{"formula": "trigonal LaScGe2SbN", "sg": "P3m1", "xc": "ML-DFT-HSE06", "predicted SOC-corrected band gap [eV]": 0.00}
{"formula": "KAuCl4", "sg": "P21/c", "xc": "ML-DFT-HSE06", "predicted SOC-corrected band gap [eV]": 2.86}
{"formula": "monoclinic CaAgScSe3", "sg": "P21/m", "xc": "ML-r2SCAN+rVV10", "predicted SOC-corrected band gap [eV]": 0.73}
{"formula": "orthorhombic Fe2Te9O27", "sg": "Cmc21", "xc": "ML-DFT-HSE06", "predicted SOC-corrected band gap [eV]": 1.48}
{"formula": "monoclinic K3LiRuO4", "sg": "C2/c", "xc": "ML-DFT-r2SCAN", "predicted SOC-corrected band gap [eV]": 0.88}
{"formula": "K3DyIn2O6", "sg": "I-42d", "xc": "ML-DFT-HSE06", "remark": "4f levels left out", "predicted SOC-corrected band gap [eV]": 3.36}
{"formula": "tetragonal ScSiNbO6", "sg": "P42nm", "xc": "ML-DFT-HSE06", "predicted SOC-corrected band gap [eV]": 3.74}
{"formula": "monoclinic SrCa4Si2N6", "sg": "C2/c", "xc": "ML-DFT-HSE06", "predicted SOC-corrected band gap [eV]": 3.43}
{"formula": "Ba4S3Se", "sg": "Pmmm", "xc": "ML-DFT-HSE06", "predicted SOC-corrected band gap [eV]": 2.89}
{"formula": "monoclinic CaPbV2O8", "sg": "C2/m", "xc": "ML-r2SCAN+U", "predicted SOC-corrected band gap [eV]": 2.46}
{"formula": "tetragonal Sr5InAl2", "sg": "I4/mcm", "xc": "ML-DFT-r2SCAN", "predicted SOC-corrected band gap [eV]": 0.00}
{"formula": "TaP2Se6", "sg": "R32", "xc": "ML-r2SCAN+rVV10", "predicted SOC-corrected band gap [eV]": 0.06}